The following values are all machine-learning estimates of the named functional's results, rather than calculations or measurements. Some random noise has been added.

Density functional theory with surrogate HSE06 puts the binding energy (cost of moving the two defects far apart, all species neutral) for Bi occupying one As site and the H_i defect on neighbouring sites in AlAs at 0.7 eV.
With surrogate r2SCAN+rVV10, the work of separation (relaxed, with the impurity staying on whichever surface gives the lower energy) for TiN(001) deposited over N at 1/3 monolayer coverage on NiGe(210) (MnP structure) (remark: this method has passed no lab check, and failed one on pairs that react) is 1.3 J/m².
The binding energy for one Hf atom in place of a host Sn atom as a nearest neighbour of an extra H atom between lattice sites in litharge-type SnO (remark: all defects neutral), according to surrogate HSE06, is 1.5 eV.
Note that the surrogate r2SCAN segregation energy per dopant atom for an extra Ta atom between lattice sites located at the SiGe(001)/Mo2C (ζ-Fe2N type) boundary (remark: an idealized interface) is -3.40 eV.
Applied to zinc-blende GaP containing Nb on the Ga sublattice and interstitial Au as nearest neighbours, surrogate HSE06 gives the neutral-pair binding energy (positive when the pair is more stable than its separate neutral parts) as 1.88 eV.
Based on surrogate HSE06, the pairwise binding energy for substitutional B on the Ge site and a single Ru interstitial on neighbouring sites in SiGe (F-43m) (remark: all defects neutral) is estimated at about 0.7 eV.
Property: segregation energy (final minus initial energy as the dopant leaves the semiconductor interior for the best interface site); system: an extra Au atom between lattice sites at the interface between amorphous Nb2O5 and Si(001) (remark: an idealized interface; a learned potential made the glass); surrogate r2SCAN value: about -3.2 eV.
Result for substitutional Sr on the Si site next to one Ni atom in an interstitial position in silicon, surrogate HSE06 level, pairing energy (isolated neutral defects minus neutral pair, positive if bound): about 2.4 eV.
Method: surrogate r2SCAN+rVV10; property: interfacial work of separation; structure: Cu(111) on rhombohedral trifluoride-type AlF3(01-12) with F at an areal density of 12.5 nm^-2 trapped beneath the film (remark: this method failed a lab check: a work of adhesion's change between two substrates); value: about 0.60 J/m².
With surrogate r2SCAN, the relaxed work of separation (impurity left on the energetically preferred surface) for AlF3(01-12) (rhombohedral trifluoride structure) covered first with a sheet density of 1.1e15 H atoms per cm² and then with Al(111) (remark: not checked against measurements) is 0.64 J/m².
Entry for a layer of Ta(110) on a substrate of Fe2P-type Pd2Si(10-11) with 2.3e14 O atoms per square centimetre sandwiched between them (remark: this method has passed no lab check, and failed one on pairs that react): surrogate r2SCAN+rVV10 relaxed separation work (lower of the values for leaving the impurity on the film or on the substrate) = 3.08 J/m2.
For reference, the surrogate r2SCAN+rVV10 relaxed separation work for the TiN(001)/MoSi2(001) (molybdenum disilicide structure) boundary decorated with a sheet density of 1.5e15 Al atoms per cm² (remark: this method has passed no lab check, and failed one on pairs that react) is 1.3 J/m2.
Surrogate r2SCAN bulk-to-interface segregation energy for Bi substituting for Si at the interface between CoSi (FeSi type) and Si(111) (remark: an idealized interface): about -1.21 eV.
